Machine-learning estimates for possibly hypothetical materials.

compound  symmetry  theory  estimated band gap [eV]
B₂TeSBr₂  P-1  ML-r2SCAN+rVV10  2.06
BaTc2O8  R-3  ML-r2SCAN  3.68
Li₂Ag₁₁Te₂  P-3  ML-r2SCAN  0.00
Sc₂HfAlN  P4/mmm  ML-r2SCAN  0.00